Wherever a method is named below, the value is a machine-learned estimate of what it would give, not a calculation or measurement. Some random noise has been added.

If surrogate r2SCAN is used for interstitial Nb at the interface that SiGe(110) forms with Tl (remark: an idealized interface), the resulting segregation energy (final minus initial energy as the dopant leaves the semiconductor interior for the best interface site) is about -1.7 eV.
Applied to one C atom in place of a host Si atom at the SiGe(110) face beneath a layer of Tl (remark: an idealized interface), surrogate r2SCAN gives the best-site segregation energy as -0.4 eV.
The value we adopt for the surrogate r2SCAN segregation energy (negative when the best interface site is more stable than a site inside the semiconductor) of the B_i defect at an interface site in the Y2In/Si(001) stack (remark: an idealized interface) is -2.9 eV.
[surrogate r2SCAN] The interface segregation energy (lowest-energy interface site minus semiconductor bulk site) for an interstitial Mn atom at the junction of ZrGe and Si(111) (remark: an idealized interface) is about -2.8 eV.
For In at a site normally held by Si at an interface site in the amorphous Hf0.5Zr0.5O1.45N0.36/Si(001) stack (remark: an idealized interface; a learned potential made the glass), the best-site segregation energy (interface minus semiconductor interior) at the surrogate r2SCAN level of theory is -0.69 eV.
Turning to an interface between Pt3Sn and Si(001) containing Ni at an interstitial site (remark: an idealized interface), the surrogate r2SCAN solute segregation energy (energy with the dopant at its preferred interface site less that with it in the semiconductor) amounts to about -1.9 eV.
Entry for a single N interstitial at the buried interface of Mo3Ge-covered SiGe(110) (remark: an idealized interface): surrogate r2SCAN segregation energy (dopant energy at the best interface site minus that inside the semiconductor) = -1.78 eV.
Here the bulk-to-interface transfer energy (dopant energy at the best interface site minus that in the semiconductor) for a single Ag interstitial sitting between the C49-TiSi2 film and the Ge(111) surface (remark: an idealized interface) is given by surrogate r2SCAN as -1.33 eV.
The surrogate r2SCAN result for the interface segregation energy of Ta at an interstitial site where Mg meets SiGe(110) (remark: an idealized interface) is -1.2 eV.
The surrogate r2SCAN data give the segregation energy (negative when the best interface site is more stable than a site inside the semiconductor) for an extra Cu atom between lattice sites at an interface site in the YGe/Si(111) stack (remark: an idealized interface) as about -1.90 eV.
The surrogate r2SCAN data give the segregation energy per dopant atom for Al occupying one Si site at the interface of amorphous SiO2 on Si(001) (remark: an idealized interface; a learned potential made the glass) as about -1.3 eV.
